# A fitted model's guesses for possibly hypothetical materials (not simulated directly)

Calculations on a (0001)-oriented surface of Ca-Ir compound CaIr₅ [P6/mmm, no. 191] with ML-DFT-r2SCAN yield a work function of 3.9 eV.